{"formula": "AgGe2O2(PO4)", "sg": "C2/c", "xc": "ML-HSE06", "predicted band gap [eV]": 3.6}
{"formula": "ordered Na1.5Li1.5Tl2I5", "sg": "P1", "xc": "ML-HSE06", "predicted band gap [eV]": 3.6}
{"formula": "ClH5B9Br5Cs", "sg": "Pm", "xc": "ML-HSE06", "predicted band gap [eV]": 5.0}
{"formula": "Ga27BiZr26", "sg": "F-43m", "xc": "ML-HSE06", "predicted band gap [eV]": 0.0}
{"formula": "Hf2TiFe4N4", "sg": "Pm", "xc": "ML-HSE06", "predicted band gap [eV]": 0.0}
{"formula": "C13H17BO3", "sg": "P-1", "xc": "ML-DD-r2SCANH with spin-orbit coupling", "predicted band gap [eV]": 6.2}
{"formula": "In2HgTe3Se", "sg": "P-42m", "xc": "ML-HSE06", "predicted band gap [eV]": 1.0}
{"formula": "RbPO2F2", "sg": "Pnma", "xc": "ML-HSE06", "predicted band gap [eV]": 7.3}
{"formula": "YV4In3O16", "sg": "R3", "xc": "ML-DD-r2SCANH with spin-orbit coupling", "predicted band gap [eV]": 5.7}
{"formula": "SrH2P2O6·6H2O", "sg": "P21/c", "xc": "ML-HSE06", "predicted band gap [eV]": 7.5}
{"formula": "Tl4HgAt4", "sg": "I4/m", "xc": "ML-HSE06", "predicted band gap [eV]": 1.8}
{"formula": "Ba2Hf2SnO8", "sg": "Cc", "xc": "ML-HSE06", "predicted band gap [eV]": 5.1}